These calculated values have been blurred a little, so none is exact

rhombohedral YOF, Au_int [+1] / approximate HSE06 / migration barrier (within the (0 0 1) plane) 2.09 eV
Ta in Im-3m, Pd on Ta moving with a neighbouring V_Ta, bcc / approximate r2SCAN / migration barrier (in all three dimensions) 1.39 eV